Within ML-r2SCAN+rVV10, P-6c2 BaTiSi3O9(11-20) on Fd-3m Si(100), fit 2 (remark: this method failed a lab check) is found to have a work of separation of 1.6 J/m².
the Cu(100)/RbLaSe2(10-14) interface was studied in ML-r2SCAN+rVV10 (remark: this method failed a lab check), where its work of separation equals 1.0 J/m².
Within ML-r2SCAN+rVV10, Pm-3m Sr3SnO(111) on Fm-3m NiO(100) (remark: this method failed a lab check) is found to have a work of separation of 1.6 J/m².
the NiSi2(110)/BaO2(110) interface was studied in ML-r2SCAN+rVV10 (remark: this method failed a lab check), where its work of separation equals 1.0 J/m².
Within ML-r2SCAN+rVV10, the Ba2ZrO4(001)/KBr(100) interface (remark: this method failed a lab check) is found to have a work of separation of 0.4 J/m².
the In(001)/Zr2InN(0001) interface, coincidence cell 2 was studied in ML-r2SCAN+rVV10 (remark: this method failed a lab check), where its work of separation equals 3.0 J/m².
Within ML-r2SCAN+rVV10, the GaF3(01-12)/ZrTe(11-20) interface (remark: this method failed a lab check) is found to have a work of separation of 1.5 J/m².
Within ML-r2SCAN+rVV10, Cmcm Y3Ge4(001) on Pm-3m ScAl3(111) (remark: this method failed a lab check) is found to have a work of separation of 1.9 J/m².
the Na(110)/orthorhombic BaTiO3(100) interface was studied in ML-r2SCAN+rVV10 (remark: this method failed a lab check), where its work of separation equals 1.3 J/m².
Within ML-r2SCAN+rVV10, I41/a BaAu2O4(110) on P42/mnm Ti2N(110) (remark: this method failed a lab check) is found to have a work of separation of 6.0 J/m².
the TaO2(100)/InP(111)B interface was studied in ML-r2SCAN+rVV10 (remark: this method failed a lab check), where its work of separation equals 0.8 J/m².
Within ML-r2SCAN+rVV10, the Pt(111)/c-BN(110) interface (remark: this method failed a lab check) is found to have a work of separation of 1.8 J/m².
the PtCoO2(0001)/Ba3P2O8(0001) interface was studied in ML-r2SCAN+rVV10 (remark: this method failed a lab check), where its work of separation equals 1.0 J/m².
the As2Te3(100)/Ba2NF(10-14) interface was studied in ML-r2SCAN+rVV10 (remark: this method failed a lab check), where its work of separation equals 0.7 J/m².
Within ML-r2SCAN+rVV10, the BaF2(111)/AlNbO4(110) interface (remark: this method failed a lab check) is found to have a work of separation of 0.9 J/m².
Pnma Ru4Si3(001) on Pnma Cr3C2(001) was studied in ML-r2SCAN+rVV10 (remark: this method failed a lab check), where its work of separation equals 4.6 J/m².